| crystal | space group | case | theory | result |
|---|---|---|---|---|
| Ba2Ag8Se7 | C2 | (131) surface, from the bulk band edges | ML-HSE06 hybrid DFT | ionization potential 5.17 eV |
| RbBaSbO$_{4}$ | P2$_{1}$2$_{1}$2$_{1}$, No. 19 | temp. 300 K | ML-r2SCAN meta-GGA | isotopically pure lattice thermal conductivity 0.84 W/(m K) |
| ML ZrNCl/CoSi$_{2}$(111) | - | - | ML-r2SCAN+rVV10 | unrelaxed work of separation 0.27 J/m² |
| Nb$_{6}$Br$_{13}$F | Aea2, No. 41 | (111) surface | ML-r2SCAN+rVV10 | surface energy 0.20 J/m2 |